{"compound": "F-43m GaSb(110) with a Fm-3m BaTe(100) overlayer", "method": "ML-r2SCAN+rVV10 with HSE06 band edges", "CBO (BaTe − GaSb) [eV]": 0.35}
{"compound": "Fm-3m NaF(100) on Pm-3m RbAu(110)", "method": "ML-r2SCAN+rVV10 with HSE06 band edges", "CBO (NaF − RbAu) [eV]": 3.03}
{"compound": "Fm-3m Rb2S(110) with a Fd-3m C(100) overlayer, lattice match 2", "method": "ML-r2SCAN+rVV10 with HSE06 band edges", "CBO (C − Rb2S) [eV]": 2.80}
{"compound": "P-4m2 AlGaAs2(100) [zincblende (110)] on R-3m KPrS2(0001)", "method": "ML-r2SCAN+rVV10 with HSE06 band edges", "remark": "4f levels left out", "CBO (AlGaAs2 − KPrS2) [eV]": -2.45}